Surrogate-model predictions

Calculations on Bi replacing C complexed with vanadium replacing Si in 3C-carborundum in F-43m with ML-estimated HSE06 (remark: shallow levels aren't counted) yield an E(+/2+) - E_VBM of 0.8 eV.

Calculations on a complex of silicon at a nitrogen site and an extra, interstitial beryllium atom in wurtzite GaN with ML-estimated HSE06 yield a charge-neutral pair binding energy of 3.24 eV.

Calculations on the first-neighbour pair formed by Y at a site normally held by Ga and Te at a site normally held by O in β-Ga2O3 in C2/m with ML-HSE06 (remark: shallow levels aren't counted) yield a +2/0 charge-state transition energy above the VBM of 1.74 eV.

With surrogate HSE06, we obtain for a complex of O on the N sublattice and C on the Al sublattice at nearest-neighbour separation in 2H-AlN a binding energy evaluated at the valence band's top of 0.2 eV.